According to ML-r2SCAN+rVV10 shifted to the HSE06 gap, KAsOSe (Cc) has an energy at which direct absorption first reaches 1 per micrometre of 3.0 eV.
According to ML-r2SCAN+U shifted to the HSE06 gap, Na2CoMnF6 (R-3m) has an energy at which direct absorption first reaches 1 per micrometre of 5.3 eV.
According to ML-r2SCAN shifted to the HSE06 gap, Rb3TcIn3 (Cmcm) has an energy at which direct absorption first reaches 1 per micrometre of 0.9 eV.
At the ML-r2SCAN+U+rVV10 shifted to the HSE06 gap level, RbNiCrCl6 (P-31c) shows an energy at which direct absorption first reaches 1 per micrometre of 4.1 eV.
According to ML-r2SCAN shifted to the HSE06 gap, Cs3MnCrO8 (P1) has an energy at which direct absorption first reaches 1 per micrometre of 2.3 eV.
At the ML-r2SCAN shifted to the HSE06 gap level, YPO3 (P21/m) shows an energy at which direct absorption first reaches 1 per micrometre of 4.4 eV.
At the ML-r2SCAN+U shifted to the HSE06 gap level, W4S7Bi5 (P1) shows an energy at which direct absorption first reaches 1 per micrometre of 0.8 eV.
According to ML-r2SCAN+U shifted to the HSE06 gap, Zn2MnIrO6 (P21/c) has an energy at which direct absorption first reaches 1 per micrometre of 1.3 eV.
According to ML-r2SCAN shifted to the HSE06 gap, TlY2BiO7 (C222_1) has an energy at which direct absorption first reaches 1 per micrometre of 2.6 eV.
According to ML-r2SCAN+rVV10 shifted to the HSE06 gap, TaOF3 (P4_2/mnm) has an energy at which direct absorption first reaches 1 per micrometre of 5.8 eV.
At the ML-r2SCAN shifted to the HSE06 gap level, Ca3Hf2GeO9 (I4/mcm) shows an energy at which direct absorption first reaches 1 per micrometre of 6.1 eV.
At the ML-r2SCAN+rVV10 shifted to the HSE06 gap level, CoF2 (P4_2/mnm) shows an energy at which direct absorption first reaches 1 per micrometre of 5.7 eV.
According to ML-r2SCAN shifted to the HSE06 gap with spin–orbit coupling, MgPo(ScO3)2 (R-3) has an energy at which direct absorption first reaches 1 per micrometre of 3.6 eV.
At the ML-r2SCAN+rVV10 shifted to the HSE06 gap level, BaLaLiSe3 (Pnma) shows an energy at which direct absorption first reaches 1 per micrometre of 3.0 eV.
According to ML-r2SCAN+rVV10 shifted to the HSE06 gap, C6H4BCl3O2S (C2/m) has an energy at which direct absorption first reaches 1 per micrometre of 4.3 eV.
At the ML-r2SCAN+rVV10 shifted to the HSE06 gap level, NaLiPuS3 (Cmcm) shows an energy at which direct absorption first reaches 1 per micrometre of 1.8 eV.
At the ML-r2SCAN+U shifted to the HSE06 gap level, AgUF6 (P4_2/mcm) shows an energy at which direct absorption first reaches 1 per micrometre of 3.8 eV.
At the ML-r2SCAN shifted to the HSE06 gap with spin–orbit coupling level, BaLiBiTe3 (P21/m) shows an energy at which direct absorption first reaches 1 per micrometre of 1.3 eV.
At the ML-r2SCAN shifted to the HSE06 gap level, Ce3AsN3 (R-3) shows an energy at which direct absorption first reaches 1 per micrometre of 1.2 eV.
At the ML-r2SCAN shifted to the HSE06 gap level, Ca2Lu2O5 (C2/m) shows an energy at which direct absorption first reaches 1 per micrometre of 5.6 eV.
At the ML-r2SCAN shifted to the HSE06 gap level, Rb8TlAgF10 (R-3m) shows an energy at which direct absorption first reaches 1 per micrometre of 5.4 eV.
At the ML-r2SCAN+U shifted to the HSE06 gap level, YSCrO6 (P-31c) shows an energy at which direct absorption first reaches 1 per micrometre of 4.9 eV.
At the ML-r2SCAN shifted to the HSE06 gap level, Rb3SmF6 (P21/c) shows an energy at which direct absorption first reaches 1 per micrometre of 8.6 eV.
At the ML-r2SCAN+U+rVV10 shifted to the HSE06 gap level, Co(Ta2H5)2(SO4)2 (P-1) shows an energy at which direct absorption first reaches 1 per micrometre of 2.9 eV.